Calculated results with some random noise added

| compound | symmetry | system | method | remark | result |
|---|---|---|---|---|---|
| ZB AsGa | - | complex of a Si substitutional on As and a Ga-on-As antisite defect | approximate hybrid DFT (HSE06) | - | binding energy E_b for (Ga_As-Si_As)^3- from Ga_As^2- + Si_As^- (positive if bound) -0.43 eV |
| diamond-cubic Ge | Fd-3m | complex of interstitial H and B on a lattice site | approximate hybrid DFT (HSE06) | - | binding energy E_b for E_F at the CBM (positive if bound) -0.12 eV |
| alpha-quartz O2Si | P3_221 | complex of a Mg substitutional on Si and a C substitutional on Si | approximate hybrid DFT (HSE06) | C_Si–Mg_Si can rearrange into a lower defect | binding energy E_b for E_F at midgap (positive if bound) 1.21 eV |
| 4H-SiC | P63mc | N on C's site next to interstitial H | approximate hybrid DFT (HSE06) | - | binding energy E_b for E_F at the VBM (positive if bound) -0.39 eV |
| wurtzite GaN | P6_3mc | complex of a Si substitutional on Ga and an Al substitutional on Ga | approximate hybrid DFT (HSE06) | - | binding energy E_b for (Al_Ga-Si_Ga)^+ from Al_Ga^0 + Si_Ga^+ (positive if bound) 0.08 eV |
| monoclinic HfO2 | P21/c | Sr on Hf's site next to interstitial Li | approximate hybrid DFT (HSE06) | the host may rearrange around Sr_Hf(0) | binding energy E_b for neutral pair from neutral constituents (positive if bound) 4.52 eV |
| α-Al2O3 | - | complex of a Zn substitutional on Al and a F substitutional on O | approximate hybrid DFT (HSE06) | - | binding energy E_b for E_F at the CBM (positive if bound) 1.15 eV |
| quartz-type GeO2 | - | complex of a Hf substitutional on Ge and a F substitutional on O | approximate hybrid DFT (HSE06) | - | binding energy E_b for neutral pair from neutral constituents (positive if bound) 0 eV |
| 2H-AlN | - | complex of a Ge substitutional on Al and a Ga substitutional on Al | approximate hybrid DFT (HSE06) | - | binding energy E_b for (Ga_Al-Ge_Al)^+ from Ga_Al^0 + Ge_Al^+ (positive if bound) 0.32 eV |
| diamond cubic Si | - | complex of interstitial Ni and Se on a lattice site | approximate hybrid DFT (HSE06) | - | binding energy E_b for (Se_Si-Ni_i)^2+ from Se_Si^2+ + Ni_i^0 (positive if bound) 0.05 eV |
| monoclinic O2Zr | P2_1/c | complex of a Mg substitutional on Zr and a Hf substitutional on Zr | approximate hybrid DFT (HSE06) | the host may rearrange around Hf_Zr–Mg_Zr(+1); the host may rearrange around Mg_Zr(+1) | binding energy E_b for (Hf_Zr-Mg_Zr)^+ from Hf_Zr^0 + Mg_Zr^+ (positive if bound) -0.15 eV |
| indium gallium zinc oxide InGaZnO4 | P2/m | complex of a Sn substitutional on Ga and a Sn substitutional on Ga, atomically ordered alloy | approximate hybrid DFT (HSE06) | - | binding energy E_b for neutral pair from neutral constituents (positive if bound) -0.91 eV |
| hafnon (HfO4Si) | - | complex of a missing O atom and a Si-on-Hf antisite defect | approximate hybrid DFT (HSE06) | the host may rearrange around Si_Hf(+2) | binding energy E_b for E_F at the VBM (positive if bound) 0.2 eV |